Machine-learning estimates, not calculations

| crystal | symmetry | system | functional | migration barrier [eV] |
|---|---|---|---|---|
| cubic carborundum (SiC) | F-43m | vacancy-assisted diffusion of substitutional fluorine on silicon sites, 3C, q=0 | ML-estimated r²SCAN | 6.4 |
| TiN | Fm-3m | Ru migration by the vacancy mechanism, rock-salt, on N's site, paired with a vacancy of N | ML-predicted r²SCAN | 3.76 |
| Sc2O3 | Ia-3 | W migration by the interstitial mechanism, bixbyite, charge +4 | estimated r²SCAN | 2.3 |
| tetragonal titanium(IV) oxide (TiO₂) | I4₁/amd | phosphorus diffusing interstitially, anatase, q=+3 | surrogate r²SCAN | 1.68 |
| cubic magnesium monoxide (MgO) | Fm-3m | vacancy-assisted diffusion of substitutional phosphorus on oxygen sites, rock-salt, q=+3 | ML-predicted r²SCAN | 2.64 |
| GaP | F-43m | Pt migration by the interstitial mechanism, zinc-blende, charge +2 | ML-estimated r²SCAN | 1.03 |
| NiSi2 | Fm-3m | Li migration by the vacancy mechanism, fluorite-type, on Si's site, paired with a vacancy of Si | ML-r²SCAN | 1.77 |
| hexagonal moly disulfide (MoS₂) | P6₃/mmc | calcium diffusing interstitially, bulk 2H, q=+2 | ML-estimated r²SCAN | 1.38 |
| tetragonal germanium(IV) oxide (GeO₂) | P4₂/mnm | vacancy-assisted diffusion of substitutional selenium on oxygen sites, rutile, q=0 | ML-estimated r²SCAN | 3.7 |
| GaSb | F-43m | C migration by the vacancy mechanism, zinc-blende, on Ga's site, paired with a vacancy of Ga, charge -1 | ML-predicted r²SCAN | 2.26 |
| HfZrO4 | Pc | Cr migration by the interstitial mechanism, ordered ferroelectric, charge +1 | ML-predicted HSE | 2.27 |
| BeO | P63mc | Ta migration by the vacancy mechanism, wurtzite, on Be's site, paired with a vacancy of Be, charge +1 | ML-estimated r²SCAN | 2.68 |
| cubic carbon (C) | Fd-3m | arsenic diffusing interstitially, diamond-cubic, q=-1 | ML-estimated r²SCAN | 4.15 |
| trigonal silicon(IV) oxide (SiO₂) | P3₂21 | niobium diffusing interstitially, α-quartz, q=+3 | ML-predicted r²SCAN | 0.71 |
| LiTaO3 | R3c | Al migration by the interstitial mechanism, rhombohedral, charge +1 | estimated HSE | 1.52 |
| hexagonal tungsten(IV) selenide (WSe₂) | P6₃/mmc | palladium diffusing interstitially, bulk 2H, q=+2 | ML-HSE | 1.2 |
| Mo | Im-3m | Cd migration by the vacancy mechanism, bcc, on Mo's site, paired with a vacancy of Mo | ML-estimated r²SCAN | 1.57 |
| trigonal lanthanum sesquioxide (La₂O₃) | P-3m1 | yttrium diffusing interstitially, hexagonal, q=+3 | ML-estimated r²SCAN | 1.61 |
| cubic boron nitride (BN) | F-43m | calcium diffusing interstitially, zinc-blende, q=+2 | ML-estimated r²SCAN | 2.02 |
| TaN | P-6m2 | Mn migration by the vacancy mechanism, WC-type, on N's site, paired with a vacancy of N | ML-predicted r²SCAN | 4.74 |
| cubic yttrium aluminium garnet (Y₃Al₅O₁₂) | Ia-3d | bismuth diffusing interstitially, garnet, q=+3 | ML-HSE | 1.23 |
| cubic zinc monosulfide (ZnS) | F-43m | silicon diffusing interstitially, zinc-blende, q=-2 | ML-r²SCAN | 1.04 |
| ZrO2 | P21/c | Au migration by the interstitial mechanism, monoclinic, charge +1 | ML-estimated HSE | 2.43 |
| cubic zinc telluride (ZnTe) | F-43m | palladium diffusing interstitially, zinc-blende, q=+1 | ML-predicted HSE | 0.26 |
| monoclinic hafnium(IV) oxide (HfO₂) | P2₁/c | arsenic diffusing interstitially, monoclinic, q=+5 | estimated r²SCAN | 2.81 |
| cubic gallium monoarsenide (GaAs) | F-43m | palladium diffusing interstitially, zinc-blende, q=+2 | ML-predicted r²SCAN | 0.59 |
| cubic indium monophosphide (InP) | F-43m | platinum diffusing interstitially, zinc-blende, q=+1 | estimated r²SCAN | 0.59 |
| tetragonal tin(II) oxide (SnO) | P4/nmm | antimony diffusing interstitially, tetragonal, q=-1 | surrogate r²SCAN | 0.82 |
| hexagonal aluminium nitride (AlN) | P6₃mc | vacancy-assisted diffusion of substitutional chlorine on nitrogen sites, wurtzite, q=+1 | estimated r²SCAN | 5.12 |
| hexagonal trisilicon tetranitride (Si₃N₄) | P6₃/m | cadmium diffusing interstitially, β-phase, q=0 | estimated r²SCAN | 0.09 |
| CdTe | F-43m | Mn migration by the interstitial mechanism, zinc-blende, charge +2 | ML-r²SCAN | 0.56 |
| cubic yttrium sesquioxide (Y₂O₃) | Ia-3 | vacancy-assisted diffusion of substitutional tellurium on oxygen sites, bixbyite, q=-2 | surrogate HSE | 3.43 |